This document contains no calculations or measurements, only machine-learned estimates of what each named method would give. Some random noise has been added.

The work of separation (relaxed, with the impurity staying on whichever surface gives the lower energy) that ML-predicted r²SCAN+rVV10 assigns to TiN(001)/N-ended TaN(10-12) (tungsten carbide structure) with a sheet density of 1.2e15 N atoms per cm² between film and substrate (remark: this method has passed no lab check, and failed one on pairs that react) is about 1.1 J/m².
Property: relaxed film-substrate work of separation; system: the Ag(001)/In2O3(0001) (corundum structure) stack with 9.6 Si atoms per square nanometre between the layers (remark: this method failed a lab check: a work of adhesion's change between two substrates); ML-predicted r²SCAN+rVV10 value: 1.02 J/m².
For Ti-ended Ti2AlC(0001) (211 MAX type) covered first with a sheet density of 1.2e15 Cl atoms per cm² and then with Zn(0001) (remark: this method has passed no lab check, and failed one on pairs that react), the impurity-modified work of separation expected from ML-predicted r²SCAN+rVV10 is 0.4 J/m².
The work of separation (relaxed separated slabs minus the joined interface, per unit area, with the impurity on its preferred side) for an interface holding 6.3e14 Cl atoms per square centimetre between Cu(111) and TiSi-ended Ti5Si3(0001) (Mn5Si3 type) (remark: this method has passed no lab check, and failed one on pairs that react), according to ML-predicted r²SCAN+rVV10, is 0.7 J/m².
Result for NiAl(110) bonded to Al-ended Ti2AlC(0001) (211 MAX type) with 11.3 atoms/nm² of H in between (remark: not checked against measurements), ML-predicted r2SCAN level, separation energy per unit area (after relaxation, impurity kept on the side that minimizes the energy): 1.16 J/m².
For Sn-ended Zr2SnC(0001) (211 MAX type) covered first with 0.50 ML of B and then with Al3Sc(111) (remark: this method has passed no lab check, and failed one on pairs that react), the ML-predicted r²SCAN+rVV10 relaxed separation work (lower of the values for leaving the impurity on the film or on the substrate) is 1.6 J/m².
If you need the relaxed separation energy per unit area for Ir(111) deposited over 4.1 Cr atoms per square nanometre on GaN(10-10) (wurtzite type) (remark: not checked against measurements), ML-predicted r2SCAN gives about 2.3 J/m².
ML-predicted r2SCAN predicts the interfacial work of separation for a layer of Mo(110) on a substrate of W2C(111) (ζ-Fe2N type) with a sheet density of 8.2e14 S atoms per cm² sandwiched between them (remark: not checked against measurements) to be 1.5 J/m².
